Calculated results with some random noise added

{"formula": "4H-SiC", "sg": "P63mc", "case": "B on Si's site next to Cl on C's site", "xc": "approximate HSE06", "(0/-) thermodynamic transition level below the conduction band edge [eV]": 0.27}
{"formula": "2H-MoS2", "sg": "P6_3/mmc", "case": "Nb–H complex (Nb(Mo)–H(i))", "xc": "approximate HSE06", "remark": "at or just beyond a band edge in HSE06", "(0/-) thermodynamic transition level below the conduction band edge [eV]": 0.05}